ML estimates (not first-principles results)

Ga₂Sr₃S₂Te₄ (C2/m) / ML-HSEsol / estimated VBM–CBM gap: 1.6 eV
Ga₃Tl₂Li₃K₄F₁₈ (P3̄m1) / ML-HSE06 / estimated VBM–CBM gap: 6.4 eV